## amorphous Al57Hf35Si8 oxynitride with 30% N
ML-r²SCAN+rVV10 results
remark: a learned potential made the glass
formation energy: -2.7 eV/atom

## a-W0.54B0.39Hf0.07
ML-DFT-r2SCAN results
remark: a learned potential made the glass
formation energy: 0.0 eV/atom

## melt-quenched amorphous Zr0.71Hf0.17Si0.12O2
ML-r²SCAN+rVV10 results
remark: a learned potential made the glass
formation energy: -3.6 eV/atom

## amorphous Si49Sn31B20 oxynitride with 6% N
ML-r²SCAN+rVV10 results
remark: a learned potential made the glass
formation energy: -2.4 eV/atom

## melt-quenched amorphous Mg0.69Hf0.31O1.31
ML-r²SCAN+rVV10 results
remark: a learned potential made the glass
formation energy: -3.2 eV/atom

## melt-quenched amorphous Ti0.67La0.18Nb0.09Al0.06O1.93
ML-r²SCAN+rVV10 results
remark: a learned potential made the glass
formation energy: -3.4 eV/atom

## a-Fe0.86B0.1Co0.04
ML-DFT-r2SCAN results
remark: a learned potential made the glass
formation energy: 0.1 eV/atom

## melt-quenched amorphous Se0.45Te0.37Ge0.18
ML-r²SCAN+rVV10 results
remark: a learned potential made the glass
formation energy: 0.0 eV/atom

## melt-quenched amorphous Hf0.51Al0.36Nb0.13O1.89
ML-r²SCAN+rVV10 results
remark: a learned potential made the glass
formation energy: -3.4 eV/atom

## As14Se62Ta8Te16 glass
ML-r²SCAN+rVV10 results
remark: a learned potential made the glass
formation energy: -0.1 eV/atom

## amorphous Ge58Bi23Te19 oxide
ML-r²SCAN+rVV10 results
remark: a learned potential made the glass
formation energy: -1.5 eV/atom

## amorphous Ge63Sn5Te32
ML-r²SCAN+rVV10 results
remark: a learned potential made the glass
formation energy: 0.1 eV/atom

## melt-quenched amorphous Te0.59Sb0.26Al0.15
ML-r²SCAN+rVV10 results
remark: a learned potential made the glass
formation energy: -0.1 eV/atom

## amorphous Y56Zr32Ge12 oxide
ML-r²SCAN+rVV10 results
remark: a learned potential made the glass
formation energy: -3.6 eV/atom

## melt-quenched amorphous Se0.57Ga0.23As0.2
ML-r²SCAN+rVV10 results
remark: a learned potential made the glass
formation energy: -0.3 eV/atom

## melt-quenched amorphous Si0.56Mg0.25Al0.19O1.66
ML-r²SCAN+rVV10 results
remark: a learned potential made the glass
formation energy: -3.0 eV/atom

## amorphous Pb58La29Ba13 oxide
ML-r²SCAN+rVV10 results
remark: a learned potential made the glass
formation energy: -2.1 eV/atom

## a-Fe0.82Co0.09Cu0.09
ML-DFT-r2SCAN results
remark: a learned potential made the glass
formation energy: 0.1 eV/atom

## amorphous H44N26Al20Mg10 at 2.217 g/cm³
ML-r²SCAN+rVV10 results
remark: a learned potential made the glass
formation energy: -0.9 eV/atom

## a-W0.73Ti0.15Al0.12
ML-DFT-r2SCAN results
remark: a learned potential made the glass
formation energy: 0.3 eV/atom

## melt-quenched amorphous Sn0.82Mg0.14In0.04O1.84
ML-r²SCAN+rVV10 results
remark: a learned potential made the glass
formation energy: -1.9 eV/atom

## amorphous Al62Hf38 oxynitride with 49% N
ML-r²SCAN+rVV10 results
remark: a learned potential made the glass
formation energy: -2.4 eV/atom

## amorphous C61Si30B9 at 1.640 g/cm³
ML-r²SCAN+rVV10 results
remark: a learned potential made the glass
formation energy: 0.5 eV/atom

## amorphous C31Si34H21N14 at 1.859 g/cm³
ML-r²SCAN+rVV10 results
remark: a learned potential made the glass
formation energy: -0.1 eV/atom

## melt-quenched amorphous Zn0.46Ti0.42Ta0.12O1.6
ML-r²SCAN+rVV10 results
remark: a learned potential made the glass
formation energy: -2.7 eV/atom

## amorphous Ti83Nb14Se3 oxide
ML-r²SCAN+rVV10 results
remark: a learned potential made the glass
formation energy: -3.2 eV/atom

## melt-quenched amorphous Te0.36Sn0.3Ge0.25As0.09
ML-r²SCAN+rVV10 results
remark: a learned potential made the glass
formation energy: 0.0 eV/atom

## amorphous In46Ga30Sn24 oxide
ML-r²SCAN+rVV10 results
remark: a learned potential made the glass
formation energy: -1.8 eV/atom

## amorphous Si61N27C12 at 2.894 g/cm³
ML-r²SCAN+rVV10 results
remark: a learned potential made the glass
formation energy: -0.3 eV/atom

## melt-quenched amorphous P0.52Zr0.48O2.26
ML-r²SCAN+rVV10 results
remark: a learned potential made the glass
formation energy: -3.0 eV/atom

## melt-quenched amorphous Ta0.92W0.04Hf0.04O2.5
ML-r²SCAN+rVV10 results
remark: a learned potential made the glass
formation energy: -3.0 eV/atom

## melt-quenched amorphous hafnium silicon oxynitride (Si/(Hf+Si) = 0.06, N/(N+O) = 0.46)
ML-r²SCAN+rVV10 results
remark: a learned potential made the glass
formation energy: -2.7 eV/atom